| crystal | symmetry | functional | remark | result |
|---|---|---|---|---|
| NaMn3Al4O12 | C2/m | ML-r2SCAN+U | - | enthalpy of formation -2.67 eV atom⁻¹ |
| Ge21Si17Te26S36 glass | - | ML-r2SCAN+D3 | a learned potential made the glass | estimated band gap excluding tail states 1.58 eV |